Values estimated by a neural network for possibly hypothetical materials (not calculations):

Sc4TiSb5 (I4/mmm) by ML-DFT (r2SCAN) → plasma frequency ω_p 2.46 eV
Ce2Zr3Ti3N8 (Im-3m), V_N^{×}, N-rich by ML-DFT (r2SCAN) → E_f 2.99 eV
HgZn4Si5As10 (P1), Zn migration by the interstitial mechanism, charge: 1, path: the easiest by ML-r2SCAN+rVV10 on a learned potential's paths → E_m 0.44 eV
amorphous Al0.8Sc0.2O1.29N0.14 on 4H-SiC by ML-r2SCAN with hybrid band edges (remark: a learned potential made the glass; this method failed a lab check) → conduction band offset (Al0.8Sc0.2O1.29N0.14 minus 4H-SiC) 1.02 eV
Hf2ZrFe9(0001) slab (R-3m) by ML-RPBE → RPBE adsorption energy of Cl -2.04 eV
crystalline Zr3HfN4/a-Al2O3 stack, with 4.5 interfacial O atoms per nm² by ML-DFT (r2SCAN) (remark: a learned potential made the glass; this method failed a lab check) → Φ_m,eff 4.30 eV
glassy 28.2La2O3-56.4HfO2-15.4ZrO2 (mol%) by ML-r2SCAN+rVV10 (remark: a learned potential made the glass) → density (d) 7.45 g/cm³
AgZn2AlS4(001) slab (I-42m) by an ML model of the study of adsorption in HSE06 (starting from r2SCAN+rVV10's structures) → oxygen adsorption energy calculated with the HSE06 hybrid functional 2.22 eV
Li2Cu(NO3)4 (P21/c), Li migration by the interstitial mechanism, charge: 1, path: the easiest by ML-r2SCAN on a learned potential's paths → E_m 0.46 eV
BaSc2(TeO3)4 (P-1) by ML-DFT (r2SCAN) → electronic dielectric constant 3.88
MgS0.3125Te0.6875/AlSb on GaAs0.25Sb0.75(001) by ML-HSE06 + SOC (remark: this method failed a lab check) → valence-band edge of MgS0.3125Te0.6875 above that of AlSb -1.33 eV
Ti3ZrC4 (Cmmm) by ML-DFT (r2SCAN) → formation enthalpy -0.95 eV atom⁻¹
Sr3Co(PN)3 (P6_3/m), Sr vacancy (V_Sr) diffusion, ion charge: 2, path: the easiest by ML-r2SCAN on a learned potential's paths → E_m 1.37 eV
BaGe(BO3)2(10-10) slab (R-3c), from the bulk band edges by ML-DFT (r2SCAN) → ionisation energy 7.36 eV
ErAl3In2F12 (Amm2), (001) surface, from the bulk band edges by ML-DFT (r2SCAN) (remark: 4f levels left out) → ionisation energy 5.19 eV
glassy Ga10Si7Se53S30 by ML-hybrid DFT (HSE06) (remark: a learned potential made the glass) → predicted band gap (tail states excluded) 2.14 eV